Estimates from a network trained on simulations for materials that may not exist (not first-principles results).

formula & space group & case & theory & remark & transition level above valence band (0/-1) [eV] \\
\hline
monoclinic Sn3V4O6F20 & P2/c & F_i center & ML-r²SCAN with HSE06 band edges & further charges may be stable & 2.67 \\
Sr4Nb2O9 & P63/m & Mn on Nb's site & ML-hybrid DFT (HSE06) & further charges may be stable & 1.32 \\
orthorhombic TaY3O7 & C222_1 & v_O center & ML-DD-RSH-CAM & further charges may be stable & 5.06 \\
monoclinic ordered TiPdSn0.5Si0.5 & Pm & v_Ti center & ML-DD-RSH-CAM & further charges may be stable & 0.26 \\
LiHoCdP2 & P2/m & P on Li's site & ML-r²SCAN+rVV10 with HSE06 band edges & further charges may be stable; 4f levels left out & 0.95 \\
orthorhombic lanthanum selenite & Pnma & N_O center & ML-hybrid DFT (HSE06) & further charges may be stable & 1.92 \\
Ca2ZnN2 & I4/mmm & Co on Zn's site & ML-r²SCAN with HSE06 band edges & further charges may be stable & 1.24 \\
monoclinic CuTeSeCl & P2_1/c & Mg_Cu center & ML-hybrid DFT (HSE06) & further charges may be stable & 1.42 \\
Cu2HgSiTe2Se2 & C2 & N on Te's site & ML-hybrid DFT (HSE06) & further charges may be stable & 0.02 \\
monoclinic SrZr4As6O24 & C2 & N_O center & ML-hybrid DFT (HSE06) & further charges may be stable & 2.72 \\
tetragonal Hf2Y2O5Se2 & I4/mmm & Zr_Y center & ML-hybrid DFT (HSE06) & further charges may be stable & 3.00 \\
trigonal Mg2SrS3 & P-3m1 & Ni_Mg center & ML-DD-RSH-CAM & further charges may be stable & 2.75 \\
orthorhombic silver antimony sulfide & Fdd2 & Sb_S center & ML-r²SCAN with HSE06 band edges & further charges may be stable & 0.32 \\
LuVO4 & I41/amd & Si on V's site & ML-r²SCAN with HSE06 band edges & further charges may be stable & 1.38 \\
monoclinic TiGa4O8 & C2/m & Al_Ti center & ML-r²SCAN with HSE06 band edges & further charges may be stable & 1.30 \\
cubic CaSr2TeO6 & Fm-3m & C_Te center & ML-hybrid DFT (HSE06) & further charges may be stable & 1.78 \\
tetragonal HfLaSbO5 & P-4 & Hf_O center & ML-hybrid DFT (HSE06) & further charges may be stable & 2.62 \\
triclinic cadmium pyrovanadate & P-1 & Ga_V center & ML-r²SCAN with HSE06 band edges & further charges may be stable & 1.42 \\
Cu3In2GaSe6 & C2 & Mg on In's site & ML-r²SCAN with HSE06 band edges & further charges may be stable & 0.03 \\
antifluorite dicalcium silicide & - & v_Ca center & ML-hybrid DFT (HSE06) & further charges may be stable & 0.22 \\
triclinic Ca6In2GeAs11PtW2 & P-1 & v_W center & ML-r²SCAN with HSE06 band edges & further charges may be stable & 0.50 \\
orthorhombic ferric molybdate & - & Mo_Fe center & ML-hybrid DFT (HSE06) & further charges may be stable & 3.82 \\
CuGaO2 & R-3m & Ag on Cu's site & ML-r²SCAN with HSE06 band edges & further charges may be stable & 2.39 \\
monoclinic barium magnesium disilicate & - & B_Si center & ML-hybrid DFT (HSE06) & further charges may be stable & 1.64 \\